compound & space group & theory & result \\
\hline
calcium monouranate & R-3m, rhombohedral & ML-r2SCAN meta-GGA & high-frequency dielectric constant 5.4 \\
AgBiMoWO8 & P-1 & ML-r2SCAN meta-GGA & high-frequency dielectric constant 5.3 \\
BaCoO$_2$ (barium cobalt oxide) & I-42d, tetragonal & ML-HSE06 hybrid DFT & high-frequency dielectric constant 4.2 \\
lanthanum(III) sulfate & C2/c, monoclinic & ML-r2SCAN meta-GGA & electronic dielectric permittivity ε$_{el}$ (r2SCAN meta-GGA) 2.7 \\
CsAgZrSe$_3$ (cesium silver zirconium selenide) & Cmcm, orthorhombic & ML-r2SCAN meta-GGA & electronic dielectric permittivity ε$_{el}$ (r2SCAN meta-GGA) 8 \\
Sb2O3 & P-1 & ML-r2SCAN and r2SCAN+rVV10 & high-frequency dielectric constant 4.6 \\
Tl3Y2BiSe6 & C2/m & ML-r2SCAN meta-GGA & electronic dielectric permittivity ε$_{el}$ (r2SCAN meta-GGA) 9 \\
Ba2SrSc2Cu2PtO10 & C2/m & ML-r2SCAN and HSE06 & high-frequency dielectric constant 4.4 \\
NaBe4SbO7 & P63mc & ML-r2SCAN meta-GGA & electronic dielectric permittivity ε$_{el}$ (r2SCAN meta-GGA) 3.2 \\
Sn2Hg2SbAsCl4 & P-1 & ML-r2SCAN meta-GGA & electronic dielectric permittivity ε$_{el}$ (r2SCAN meta-GGA) 7.6 \\
Lu3ONSe2 & R-3 & ML-HSE06 hybrid DFT & high-frequency dielectric constant 5.9 \\
Ba$_3$BiAs (barium bismuth arsenide) & P2$_1$/c, monoclinic & ML-HSEsol & high-frequency dielectric constant 9 \\
Y4AlGaP6 & I-4m2 & ML-r2SCAN meta-GGA & high-frequency dielectric constant 12 \\
Cd$_6$Ga$_6$SeS$_{12}$O$_2$ & R3, rhombohedral & ML-r2SCAN meta-GGA & electronic dielectric permittivity ε$_{el}$ (r2SCAN meta-GGA) 5.1 \\
LiGaSi$_5$As$_6$ & P31m, trigonal & ML-HSE06, on the structure from r2SCAN & HSE06 electronic dielectric constant 9 \\
Li$_6$CoMn$_3$O$_{10}$ (lithium cobalt manganese oxide) & P1, triclinic & ML-HSEsol & high-frequency dielectric constant 4.6 \\